# Values estimated by a neural network for known or invented materials (not calculations)

1. BiO$_6$TiV$_2$ (#146): ML-HSE06 predicted E$_{gap}$ 1.46 eV
2. C12H12CoN10O10Se2 (P-1): ML-HSE06 predicted E$_{gap}$ 3.36 eV
3. PrEu₂RhO₆ (praseodymium europium rhodium oxide) (P2₁/c): ML-HSE06 (remark: 4f levels left out) predicted E$_{gap}$ 1.69 eV
4. CdMn$_3$Zn$_4$ (#121): ML-HSE06 predicted E$_{gap}$ 0.00 eV
5. IrNaS$_2$ (#176): ML-HSE06 predicted E$_{gap}$ 2.19 eV
6. Ag₂CdSiOS₃ (Cm, monoclinic): ML-GW (G0W0@r²SCAN) predicted E$_{gap}$ 2.02 eV
7. Fr$_2$GeO$_{12}$Te$_3$ (#166): ML-GW (G0W0@r²SCAN) predicted E$_{gap}$ 2.99 eV
8. BeIn2Te4 (I-42m): ML-HSE06 predicted E$_{gap}$ 1.54 eV
9. Mo4SiO8 (Cc): ML-DD-r²SCANH with spin-orbit coupling predicted E$_{gap}$ 1.78 eV
10. Cu$_4$Gd$_2$Mo$_2$O$_7$S$_4$Y$_2$ (#99): ML-HSE06 predicted E$_{gap}$ 1.19 eV
11. Au$_3$Cs$_2$Cu$_3$S$_4$ (#8): ML-G0W0 with spin-orbit coupling predicted E$_{gap}$ 2.45 eV
12. RbCa2ReN4 (Pmn21): ML-HSE06 predicted E$_{gap}$ 3.76 eV
13. CoHgO$_4$Y (#186): ML-HSE06 predicted E$_{gap}$ 2.54 eV
14. Au$_{15}$Bi$_2$MoPt$_2$ (#12): ML-HSE06 predicted E$_{gap}$ 0.00 eV
15. Sr4Ca4Mn7GaO24 (Cm): ML-HSE06 predicted E$_{gap}$ 1.19 eV
16. Be$_3$GaN$_6$PSr$_2$ (#14): ML-DD-r²SCANH with spin-orbit coupling predicted E$_{gap}$ 4.72 eV
17. Bi$_2$GeS$_4$ (#166): ML-HSE06 predicted E$_{gap}$ 1.22 eV
18. BiCrF6 (P-1): ML-HSE06 predicted E$_{gap}$ 4.77 eV
19. Cu$_{14}$H$_{16}$Li$_{14}$NbTi (#75): ML-HSE06 predicted E$_{gap}$ 0.00 eV
20. BaIn2F7 (P-1): ML-HSE06 predicted E$_{gap}$ 2.52 eV
21. C23H14O3 (P-1): ML-HSE06+D3 predicted E$_{gap}$ 2.78 eV
22. TaOF$_3$ (tantalum oxide trifluoride) (#39): ML-HSE06 predicted E$_{gap}$ 5.01 eV
23. Zr(NO4)F (C2/c): ML-HSE06 predicted E$_{gap}$ 5.37 eV
24. Cu$_2$FeGe$_2$InSe$_6$ (#115): ML-HSE06 predicted E$_{gap}$ 1.06 eV
25. HNpO$_5$Si (#15): ML-HSE06 predicted E$_{gap}$ 3.11 eV
26. TbEu2TaO6 (P21/c): ML-HSE06 (remark: 4f levels left out) predicted E$_{gap}$ 2.00 eV
27. Bi12GeTe20 (I23): ML-GW (G0W0@r²SCAN) predicted E$_{gap}$ 0.81 eV
28. Ir$_2$O$_7$Sr$_2$ (#139): ML-HSE06 predicted E$_{gap}$ 0.00 eV
29. Cl$_8$Li$_6$Sr (#148): ML-HSE06 predicted E$_{gap}$ 7.16 eV
30. AsCu$_2$GaS$_4$ (#121): ML-HSE06 predicted E$_{gap}$ 1.06 eV
31. YLu2H3O3 (Imm2): ML-HSE06 predicted E$_{gap}$ 4.47 eV
32. InTi6O4N4 (P21/m): ML-HSE06 predicted E$_{gap}$ 0.00 eV